Predictions of a model fitted to DFT for real and hypothetical materials (not calculations).

ML-DFT-r2SCAN run on Ti2Ga2Fe3Cu [R-3m, No. 166] finished: fraction of incident sunlight absorbed by an opaque specimen = 45.2 %
ML-DFT-r2SCAN run on HfIrAs [Pnma, No. 62] finished: fraction of incident sunlight absorbed by an opaque specimen = 49.0 %
ML-DFT-r2SCAN run on ScLa3Ni8 [C2/m, No. 12] finished: fraction of incident sunlight absorbed by an opaque specimen = 40.0 %
ML-r²SCAN+rVV10 run on La6BiP2S3 [C2/m] finished: fraction of incident sunlight absorbed by an opaque specimen = 60.9 %